compound & space group & system & method & remark & result \\
\hline
monoclinic NiSn$_{2}$O$_{5}$ & P2$_{1}$/m, monoclinic & (001) surface & ML-r2SCAN+U+rVV10 & - & ionization potential 7.0 eV \\
Sr4CoRuO8 & Cmmm & - & ML-r2SCAN+U & - & mean electron mass 7 electron masses \\
tetragonal MgHfSc$_{2}$ & P4/mmm, tetragonal & (111) surface & ML-DFT (PBEsol) & - & surface energy 1.4 J/m² \\
CaAl$_{2}$/SiGe (110) & - & - & ML-r2SCAN with HSE06 band edges & this method failed a lab check & electron barrier 0.7 eV \\